Surrogate-model predictions

{"compound": "gallium nitride", "system": "In replacing Ga paired with Mo replacing Ga", "method": "estimated DFT-HSE06", "remark": "shallow levels aren't counted", "transition level above valence band (+1/0) [eV]": 2.52}
{"compound": "HfO2", "space_group": "Pca21", "system": "Br on O's site next to Ti on Hf's site", "method": "ML-predicted DFT-HSE06", "remark": "shallow levels aren't counted", "transition level above valence band (-1/-3) [eV]": 5.59}
{"compound": "3C-silicon carbide", "space_group": "F-43m, no. 216", "system": "As replacing Si paired with B replacing C", "method": "ML-predicted DFT-HSE06", "remark": "shallow levels aren't counted", "transition level above valence band (+1/0) [eV]": 0.15}
{"compound": "HfZrO4", "space_group": "Pc", "system": "B on Hf's site next to Mg on Zr's site, an ordered alloy", "method": "surrogate DFT-HSE06", "remark": "shallow levels aren't counted", "transition level above valence band (-1/-3) [eV]": 1.72}
{"compound": "monoclinic zirconia", "system": "Y replacing Zr paired with a vanadium interstitial defect", "method": "estimated DFT-HSE06", "remark": "shallow levels aren't counted", "transition level above valence band (-1/-2) [eV]": 5}
{"compound": "aluminum nitride", "system": "Cd replacing Al paired with Ta replacing Al", "method": "ML-DFT-HSE06", "remark": "shallow levels aren't counted", "transition level above valence band (0/-1) [eV]": 4.88}
{"compound": "beta-gallium oxide", "system": "Mo replacing Ga paired with Si replacing Ga", "method": "ML-estimated DFT-HSE06", "remark": "shallow levels aren't counted", "transition level above valence band (+2/+1) [eV]": 2.81}
{"compound": "diamond (carbon)", "system": "substitutional S atom paired with a N interstitial defect", "method": "ML-DFT-HSE06", "remark": "shallow levels aren't counted", "transition level above valence band (+1/0) [eV]": 3.53}
{"compound": "monoclinic IGZO", "space_group": "P2/m, no. 10", "system": "Mg replacing In paired with Sr replacing Zn, modeled as an ordered alloy", "method": "ML-DFT-HSE06", "remark": "shallow levels aren't counted", "transition level above valence band (0/-1) [eV]": 0.67}
{"compound": "alpha-alumina", "system": "Ge replacing Al paired with Sn replacing Al", "method": "surrogate DFT-HSE06", "remark": "shallow levels aren't counted", "transition level above valence band (0/-2) [eV]": 6.16}
{"compound": "hexagonal boron nitride", "system": "Al replacing B paired with Mo replacing B", "method": "ML-estimated DFT-HSE06", "remark": "shallow levels aren't counted", "transition level above valence band (+3/+2) [eV]": 0.41}
{"compound": "cubic indium oxide", "system": "O vacancy paired with a C interstitial defect", "method": "surrogate DFT-HSE06", "remark": "shallow levels aren't counted", "transition level above valence band (+4/+2) [eV]": 1.46}
{"compound": "zinc blende SiGe", "system": "Ge vacancy paired with a Na interstitial defect, modeled as an ordered alloy", "method": "ML-DFT-HSE06", "remark": "shallow levels aren't counted", "transition level above valence band (-1/-2) [eV]": 0.76}
{"compound": "silicon", "system": "substitutional Ag atom paired with a substitutional Ag atom", "method": "ML-predicted DFT-HSE06", "remark": "shallow levels aren't counted", "transition level above valence band (-1/-2) [eV]": 1.05}
{"compound": "hafnon (hafnium silicate)", "system": "Lu replacing Si paired with an O-on-Hf antisite", "method": "ML-estimated DFT-HSE06", "remark": "shallow levels aren't counted", "transition level above valence band (-2/-3) [eV]": 4.12}